Approximate values: calculated results with some random noise added.

This section concerns CuGaO<sub>2</sub>(01-12) contacted by hexagonal C(0001) (remark: this method failed a lab check: a barrier's change between two metals on one substrate), whose hole Schottky barrier in approximate r2SCAN+rVV10 with HSE06 band edges is about 1.83 eV.
Based on approximate r2SCAN (Ansatz, relaxing), the ΔE<sub>seg</sub> per defect for a Σ13(134) grain boundary in Mo with O in hole 3 is estimated at about -2.1 eV.
Checked the approximate HSE06 binding energy of the complex (energy cost of separating the pair) for neutral pair from neutral constituents for Li on Ga's site next to Sn on Ga's site in wurtzite GaN (P63mc) and got 3.79 eV.
Q: What is the approximate r2SCAN free energy of solute segregation to grain boundaries for Al with Ir in solid solution (850 K)? A: -0.68 eV.
The upper bound on the 3D migration barrier that approximate r2SCAN assigns to Zr migration by the interstitial mechanism in YOF (R-3m, rhombohedral, charge +2, unpaired electrons: 2) (remark: In r2SCAN the search met a form with two or more host atoms on other elements' sites, 4.4 eV under the path's top; If the spin changes on the way, to 0 unpaired electrons, the barrier in r2SCAN could be as low as 4.44 eV; If the spin changes on the way, to 0 unpaired electrons, the barrier in HSE06 could be as low as 4.43 eV) is 5.1 eV.
Based on approximate r2SCAN, the binding energy of the complex (energy cost of separating the pair) for (F<sub>O</sub>–V<sub>O</sub>)<sup>3+</sup> from F<sub>O</sub><sup>+</sup> + V<sub>O</sub><sup>2+</sup> for a F–vacancy defect pair (FO–VO) in β-gallia is estimated at -0.33 eV.
In the case of In0.4375Al0.125Ga0.4375P/AlAs on GaAs(001), the conduction-band offset (AlAs minus In<sub>0.4375</sub>Al<sub>0.125</sub>Ga<sub>0.4375</sub>P) from approximate HSE06+SOC is about -0.11 eV.
Q: What is the approximate HSE06 (Ansatz, on a learned potential's structure, mesh ang: 24) ΔE<sub>seg</sub> per defect for a Σ9(114) grain boundary in W (structure 2) with Cl at both interstitial site 2 and the spacious substitutional site? A: about -3.2 eV.
Our approximate r2SCAN+rVV10 with HSE06 band edges estimate of the conduction-band offset (HfSeS minus MoSi<sub>2</sub>N<sub>4</sub>) for HfSeS on MoSi2N4 is -0.93 eV.
With approximate r2SCAN, the lowest obtained energy ΔE<sub>min</sub> at 2.52 Å defect spacing and charge 0, measured from the closest-pair configuration for a Si–Sn defect pair (SiC–SnC) in C (carbon) (Fd-3m) is about -3.76 eV.
